Values estimated by a neural network for possibly hypothetical materials

When melt-quenched amorphous Ti/Al-doped SiO2 (19 cation % Ti and 4 cation % Al) is calculated with ML-r²SCAN+rVV10 (remark: a learned potential made the glass), the mass density ρm is 2.4 g/cc. When melt-quenched amorphous Al/In-doped SiO2 (14 cation % Al and 8 cation % In) is calculated with ML-r²SCAN+rVV10 (remark: a learned potential made the glass), the mass density ρm is 2.6 g/cc. We ran ML-r²SCAN+rVV10 on amorphous Ge52Nb32C12S4 (remark: a learned potential made the glass) and found that its mass density ρm is 6.5 g/cc. When melt-quenched amorphous germanium-selenium-sulfur (21 at.% Ge, 60 at.% Se and 19 at.% S) is calculated with ML-r²SCAN+rVV10 (remark: a learned potential made the glass), the mass density ρm is 3.8 g/cc. We ran ML-r²SCAN+rVV10 on melt-quenched amorphous Sn35.2Al6.7O13.4N44.7 (remark: a learned potential made the glass) and found that its mass density ρm is 6.2 g/cc. When melt-quenched amorphous B-Si-O (cation ratio B:Si = 75:25) is calculated with ML-r²SCAN+rVV10 (remark: a learned potential made the glass), the mass density ρm is 2.0 g/cc. We ran ML-r²SCAN on amorphous cobalt-niobium (92 at.% Co and 8 at.% Nb) (remark: a learned potential made the glass) and found that its mass density ρm is 8.9 g/cc. We ran ML-r²SCAN+rVV10 on amorphous Ga39Sb31Al30 oxide (remark: a learned potential made the glass) and found that its mass density ρm is 5.0 g/cc. We ran ML-r²SCAN+rVV10 on amorphous Al29Ga14Se57 (remark: a learned potential made the glass) and found that its mass density ρm is 4.1 g/cc. When amorphous Ge14Se60Te26 is calculated with ML-r²SCAN+rVV10 (remark: a learned potential made the glass), the mass density ρm is 4.7 g/cc. We ran ML-r²SCAN+rVV10 on melt-quenched amorphous (Si0.47Ge0.41Zr0.12)O2 (remark: a learned potential made the glass) and found that its mass density ρm is 3.1 g/cc. We ran ML-r²SCAN+rVV10 on melt-quenched amorphous germanium-antimony-tellurium-selenium (32 at.% Ge, 32 at.% Sb, 17 at.% Te and 19 at.% Se) (remark: a learned potential made the glass) and found that its mass density ρm is 5.5 g/cc. We ran ML-r²SCAN+rVV10 on melt-quenched amorphous Zn-doped Al2O3 (13 cation % Zn) (remark: a learned potential made the glass) and found that its mass density ρm is 3.4 g/cc. When melt-quenched amorphous Te-Ga-Al-O (cation ratio Te:Ga:Al = 74:15:11) is calculated with ML-r²SCAN+rVV10 (remark: a learned potential made the glass), the mass density ρm is 5.2 g/cc. We ran ML-r²SCAN+rVV10 on melt-quenched amorphous Sn-In-Ge-P-O (cation ratio Sn:In:Ge:P = 39:33:17:11) (remark: a learned potential made the glass) and found that its mass density ρm is 5.9 g/cc. We ran ML-r²SCAN+rVV10 on melt-quenched amorphous silicon-antimony-tellurium (12 at.% Si, 6 at.% Sb and 82 at.% Te) (remark: a learned potential made the glass) and found that its mass density ρm is 5.3 g/cc.